Estimated by a model fitted to DFT

R-3m RbLaS2(10-14) on Immm RbO(001) was studied in estimated r2SCAN+rVV10, where its interface separation energy equals 0.22 J m⁻².
Cmcm CaAg(111) on Pm-3m RuAl(100) was studied in estimated r2SCAN+rVV10, where its interface separation energy equals 3.22 J m⁻².